Approximate values from a learned model for real and hypothetical materials

Formula; Space group; Case; Functional; Remark; Result
amorphous Si76Al15Li9 oxide; -; -; ML-r²SCAN+rVV10; a learned potential made the glass; E_form -2.97 eV atom⁻¹
ReTeBrCl; #2; -; ML-HSE; -; estimated band gap Eg 1.68 eV
melt-quenched amorphous Zr₅₁N₄₉; -; -; ML-r²SCAN; a learned potential made the glass; volumetric mass density 6.29 g cm⁻³
amorphous SiO₂/HfO₂ stack with an oxide layer whose cations are 50% aluminum and 50% uranium at a combined areal density of 3.6×10¹⁴ cm⁻²; -; -; ML-r²SCAN; "a learned potential made the glass; this method failed a lab check; the HfO2 is largely crystalline"; change in threshold voltage -0.010 V
Nb(110) covered by Ti₂N(110), fit 2; -; -; ML-r²SCAN+rVV10; this method failed a lab check; work of separation W_sep 3.86 J/m²
YZrN₂ (0001) surface; #166; -; ML-RPBE; -; hydrogen adsorption energy calculated with the RPBE functional -1.01 eV
Y₂Ru₄Ga₃Sn; #115; -; ML-r²SCAN; -; G-modulus 29.4 GPa
melt-quenched amorphous Ti₄₉Te₂₆P₁₃Se₁₂; -; -; ML-r²SCAN with HSE06's shift; "a learned potential made the glass; this method failed a lab check"; estimated Tauc optical gap 2.05 eV
melt-quenched amorphous B₂O₃-SiO₂-GeO₂ (molar ratio 33.3:42.7:24); -; -; ML-r²SCAN+rVV10; a learned potential made the glass; E_form -2.52 eV atom⁻¹
Ba₂HOI; #156; -; ML-r²SCAN+rVV10; -; estimated band gap Eg 3.57 eV
GdCaSn (10-11) surface; #189; -; ML-r²SCAN; -; surface energy σ 0.93 J/m²
Sc₂TiO₅; #36; at T = 300 K; ML-r²SCAN; -; kL (no isotope scattering) 8.6 W/m-K
ZrSiO₄(100) with a VH₂(110) overlayer; -; -; ML-r²SCAN+rVV10 with HSE06 band edges; this method failed a lab check; barrier height ΦBn 1.69 eV
Fm-3m Cu(110) on P3221 SiO2(10-10); -; -; ML-r²SCAN+rVV10; this method failed a lab check; work of separation W_sep 2.10 J/m²
Ti₄GeMn₇ (312) surface; #24; -; ML-BEEF-vdW, on RPBE's structures; -; N adsorption energy (BEEF-vdW) -2.38 eV
Tl₃PdBr₇; #194; -; ML-r²SCAN+rVV10; -; estimated band gap Eg 0.85 eV